Estimated by a model fitted to DFT

Q: What does ML-estimated HSE06 give for As on P's site next to interstitial Cr in zinc-blende InP?
A: The Fermi-level-dependent binding energy at the valence band's top is 0.13 eV.

Q: What does estimated HSE06 give for a complex of F substituting for O and substitutional Br on the O site at nearest-neighbour separation in wurtzite ZnO [P63mc]?
A: The binding energy evaluated at the conduction band's bottom is -0.39 eV.

Q: What does ML-HSE06 give for an interstitial F atom immediately neighbouring Ga at an interstitial site in α-GaN?
A: The binding energy of the +2 complex is 2.25 eV.

Q: What does surrogate HSE06 give for Mo on B's site next to N on B's site in bulk hexagonal BN?
A: The pair binding energy (Mo_B(-1) + N_B(-1) → Mo_B–N_B(-2)) is 1.9 eV.

Task: estimate the estimated HSE06 result for the nearest-neighbour configuration of Ag at a site normally held by Si and one K atom in an interstitial position in 3C-SiC.
Answer: binding energy at E_F = the conduction band's bottom 2.02 eV

Q: What does surrogate HSE06 give for a copper interstitial beside sodium replacing a germanium atom in rutile GeO2 (remark: shallow levels aren't counted)?
A: The +2/+1 level, VBM-referenced is 0.17 eV.

Q: What does ML-estimated HSE06 give for Ge on Zr's site next to Zn on Hf's site in Hf0.5Zr0.5O2 in hafnia's polar orthorhombic form, with Hf and Zr in alternate (001) planes?
A: The binding energy (positive if they attract) (Fermi level at the host's own trapped hole's level) is 0.41 eV.

Task: estimate the surrogate HSE06 result for a complex of Sc substituting for Hf and one Cr atom in an interstitial position at nearest-neighbour separation in baddeleyite-type HfO2 (remark: shallow levels aren't counted).
Answer: +2/+1 charge-state transition energy above the VBM 2.43 eV